A fitted model's guesses for real and hypothetical materials (not simulated directly)

With ML-HSE06, we obtain for Sn_Bi in anti-K2NiF4-type Ca₄Bi₂O (remark: further charges may be stable) an E(0/-) - E_VBM of 0.09 eV.
Calculations on V_Cd in LiSrCdInSe₄ (space group I4̄) with ML-r2SCAN with HSE06 band edges (remark: further charges may be stable) yield an E(0/-) - E_VBM of 0.77 eV.
Calculations on Zn_Zr in ZrF₄ (space group P2₁/c) with ML-r2SCAN with HSE06 band edges (remark: further charges may be stable) yield an E(0/-) - E_VBM of 2.23 eV.
With ML-HSE06, we obtain for Ta on Zn's site in TaZn2GaSe4 (space group I-42m) (remark: further charges may be stable) an E(0/-) - E_VBM of 1.27 eV.
With ML-DD-RSH-CAM, we obtain for Li_Hg in HgCd₂O₃ (space group R3̄m) (remark: further charges may be stable) an E(0/-) - E_VBM of 1.03 eV.
Calculations on Se_Sb in CsSb (space group P2₁/c) with ML-r2SCAN+rVV10 with HSE06 band edges (remark: further charges may be stable) yield an E(0/-) - E_VBM of 0.73 eV.
With ML-HSE06, we obtain for K_Ba in Ba₃Nb₂O₂(PO₄)₄ (space group P1̄) (remark: further charges may be stable) an E(0/-) - E_VBM of 0.84 eV.
With ML-DD-RSH-CAM, we obtain for V_O in CaTaO₃F (space group P1̄) (remark: further charges may be stable) an E(0/-) - E_VBM of 6.92 eV.